| compound | space group | method | electron polaron binding [meV] |
|---|---|---|---|
| K3PaTa2O9 | P31m | ML-r²SCAN | 330 |
| AgGeO(AsO4) | C2/c | ML-r²SCAN | 87 |
| RbK2Ho(PO4)2 | R3 | ML-r²SCAN | 160 |
| LiCdNbO4 | Pna21 | ML-r²SCAN | 198 |
| Sr2P6O17 | P21 | ML-r²SCAN | 177 |
| NaCdPO4 | Pna21 | ML-r²SCAN | 142 |
| CaHfSi3O9 | I-4m2 | ML-r²SCAN | 175 |
| Gd2Pd2O5 | P42/m | ML-r²SCAN | 83 |
| BaZnOS | P63mc | ML-r²SCAN | 56 |
| CaLa2HfO6 | R-3 | ML-r²SCAN | 324 |
| Ag2WO4 | Fd-3m | ML-r²SCAN | 72 |
| ordered Ba0.5Sr1.5Sn | Pmc21 | ML-r²SCAN | 7 |
| Y3ONS2 | C2/m | ML-r²SCAN | 119 |
| Rb2Ni3Te4 | Fmmm | ML-r²SCAN | 10 |
| CaIn2P2 | C222 | ML-r2SCAN+rVV10 and r2SCAN | 13 |
| Li14Y15SiTe7Se7O15 | P3c1 | ML-r²SCAN | 90 |
| Ba4InVO8 | Cmmm | ML-r²SCAN | 283 |
| NaZn4P3 | R-3m | ML-r²SCAN | 24 |
| Cs3CuSn4 | Pmmn | ML-r2SCAN+rVV10 and r2SCAN | 7 |
| GeF4 | I4/mmm | ML-r2SCAN+rVV10 and r2SCAN | 201 |
| SrAg3GaSe4 | Pnna | ML-r²SCAN | 13 |
| Sr2Sc2O5 | Ima2 | ML-r²SCAN | 181 |
| ordered CdTe0.25Se0.5S0.25 | I-42m | ML-r²SCAN | 10 |
| ordered Cs1.5K0.5NiH4 | I41/acd | ML-r²SCAN | 118 |
| Li2Al12Ga5As6Au3Se16 | P-1 | ML-r²SCAN | 20 |
| Ca6ZrO8 | Fm-3m | ML-r²SCAN | 199 |
| MgZnBeS3 | Cm | ML-r²SCAN | 43 |
| Na3NbS4 | I-43m | ML-r2SCAN+rVV10 and r2SCAN | 93 |
| Y4AsAu3O6 | C2/m | ML-r²SCAN | 61 |
| MoFe2P12 | Pmn21 | ML-r²SCAN | 7 |
| SrSi2O5 | C2/c | ML-r²SCAN | 165 |